Surrogate-model predictions

pyrochlore Gd<sub>2</sub>Sn<sub>2</sub>O<sub>7</sub>(110)/monoclinic As<sub>2</sub>Se<sub>3</sub>(010) junction | surrogate r2SCAN+rVV10 | work of separation: 0.29 J/m²
Fd-3m ZrMo2(110) on Pm-3m TmIn3(100) | surrogate r2SCAN+rVV10 | work of separation: 3.3 J/m²
P6/mmm YSi2(10-10) on P63mc ZnS(10-10) [4H polytype] | surrogate r2SCAN+rVV10 (remark: this method failed a lab check: work of separation) | work of separation: 0.73 J/m²
I4/mmm In(001) on R-3m TlBiS2(10-11) | surrogate r2SCAN+rVV10 (remark: this method failed a lab check: work of separation) | work of separation: 0.62 J/m²